Approximate values from a learned model for possibly hypothetical materials (not calculations).

compound, space group, theory, colour CIELAB (L*)
cubic Cd3Zr, Pm-3m, ML-r²SCAN, 71
rhombohedral C9CrHf8VZr3, R3m, ML-r²SCAN, 73
trigonal GaGeLa2Ni4, P-3m1, ML-r²SCAN, 77
Sc3ZnNi4, R-3m, ML-r²SCAN, 69
Th3Ta2Rh2N4, I4/mmm, ML-r²SCAN, 69
tetragonal AuDy3In4Pd4, P4/mmm, ML-r²SCAN, 78
orthorhombic IrMg6Ru5, Immm, ML-r²SCAN, 78
tetragonal Ga16Pt3Y4, P4/mmm, ML-r²SCAN, 82
rhombohedral Al12Cu8NiSc8Ta3Y4, R-3m, ML-r²SCAN, 78
tetragonal Au2Tm, I4/mmm, ML-r²SCAN, 78
Cu2ScDy2O4Mo2, I4/mmm, ML-r²SCAN+rVV10, 69
Pt8Mg2Ga, C2/m, ML-r²SCAN, 83
trigonal Al3IrMo, P-3m1, ML-r²SCAN, 73
orthorhombic Al2CuPd, Cmcm, ML-r²SCAN, 78
tetragonal Mo5PrRh, P4/mmm, ML-r²SCAN, 83
orthorhombic CuSc4Y, Immm, ML-r²SCAN, 78